Neural-network predictions for known or invented materials.

Crystal & Theory & Remark & Young's modulus [GPa] \\
\hline
a-As39Se30Ge17Si14 & ML-r²SCAN+rVV10 & a learned potential made the glass & 28.2 \\